## PrZr6Fe2Ge7 in I-4m2
ML-r2SCAN meta-GGA results
shear modulus: 74 GPa

## hexagonal LaZn5(0001) on a cubic ZrB12(111) substrate
ML-r2SCAN+rVV10 results
remark: this method failed a lab check
work of separation: 4.0 J/m²

## LaHo3S6 in P21/m
ML-HSE06 hybrid DFT results
remark: 4f levels left out
predicted band gap: 1.9 eV

## glassy HfAlOxNy (Hf:Al = 56:44, O:N = 66:34)
ML-r2SCAN with HSE06's shift results
remark: a learned potential made the glass; this method failed a lab check
predicted Tauc gap: 3.9 eV